Estimates, from a fitted model

# ML-estimated lattice constant a [Angstrom]; ML-estimated formation enthalpy [eV per atom]
MnAlCrTe4 (I-42m, #121) 7.67 -0.50
BaBeH4O4 (I41/acd, #142) 8.22 -1.9
NbGeNi2 (Fm-3m, #225) 6.106 -0.42
KMnMoF6 (Fd-3m, #227) 8.79 -2.9
K3Si12H12I (R-3m, #166) 10.06 -0.12
HoErV2O8 (I41/amd, #141) 7.16 -3.2
AgRh2 (Fd-3m, #227) 3.963 0.16
K4Ti2Si3O12 (R-3c) 7.53 -3.0
Na6PtC (P63/mmc) 7.39 0.05
Cu2InFeTe4 (I-42m) 6.110 -0.22
NaBCoF6 (P321, #150) 7.49 -2.8
ZrMn0.53Ni0.47F6 (Fm-3m, #225) 8.57 -3.5
Ba2TaVO6 (I4/mmm, #139) 5.496 -3.2
Mo0.94W0.06 (Im-3m) 3.428 -0.02
Tm2Pd2Sn (P4/mbm, #127) 7.74 -1.0
Ga2GeCdAs4 (I-42m, #121) 5.781 -0.26
V3Co5IO12 (P63/m, #176) 9.47 -1.8
Sc5Al12Fe4Si6Au5 (P4/mmm, #123) 6.140 -0.55
SrDy2S4 (I-43d, #220) 8.92 -2.4
Y0.66La0.34 (P63/mmc) 4.160 -0.06
Ba3Co2Ge3O12 (Ia-3d) 10.22 -2.3
Ba0.98Mg0.02Te (F-43m, #216) 7.63 -2.0
Ge6Yb10In (P3121, #152) 9.08 -0.79
Rb2CoFeC6N6 (Fm-3m, #225) 9.42 -0.15